{"compound": "Mg3BeS4", "space_group": "Pmn21", "system": "temperature: 300", "method": "ML-DFT (r2SCAN)", "mean lattice thermal conductivity with one isotope of each element at 300 K by the Boltzmann equation in r2SCAN [W/(m K)]": 17.2}
{"compound": "Sr2Ir3Sb5", "space_group": "Ibam, No. 72", "system": "Ir–Sb exchange defect, charge: 0", "method": "ML-DFT (r2SCAN)", "energy to exchange two nearby atoms [eV]": 2.53}
{"compound": "MgZn7Se8", "space_group": "F-43m", "system": "Li on Zn's site, in the growth that favours it most", "method": "ML-r2SCAN with HSE06 band edges", "remark": "further charges may be stable", "formation energy with Fermi level in mid gap [eV]": -0.01}
{"compound": "K3Rb2Au5F20", "space_group": "Immm", "method": "ML-hybrid DFT (HSE06)", "predicted band gap [eV]": 4.30}
{"compound": "CaYMn2Ga6", "space_group": "I-4m2, No. 119", "method": "ML-DFT (r2SCAN)", "bulk modulus [GPa]": 72}
{"compound": "LaYNi2Si4", "space_group": "Amm2, No. 38", "method": "ML-DFT (r2SCAN)", "shear modulus [GPa]": 71}
{"compound": "Cd2TaO3N", "space_group": "Cmcm, No. 63", "method": "ML-DFT (r2SCAN)", "bulk modulus [GPa]": 169}
{"compound": "Y4NaOS6", "space_group": "Pmn2_1, No. 31", "system": "(120) surface plane, from the bulk band edges", "method": "ML-hybrid DFT (HSE06)", "ionization energy [eV]": 5.85}
{"compound": "In0.75Al0.1875Ga0.0625As–GaSb heterointerface (substrate: GaSb(001))", "method": "ML-HSE06 + SOC", "remark": "this method failed a lab check", "electron barrier from the first layer into the second [eV]": 0.67}
{"compound": "YZrAsO6", "space_group": "P312, No. 149", "method": "ML-DFT (r2SCAN)", "static dielectric constant": 18.6}
{"compound": "Ti3SiC", "space_group": "Cmcm, No. 63", "system": "(013) surface plane", "method": "ML-DFT (r2SCAN)", "surface energy [J/m²]": 2.29}
{"compound": "TiAl3/InAlAs2 (110) interface", "method": "ML-DFT (r2SCAN)", "interface energy [J/m²]": 1.06}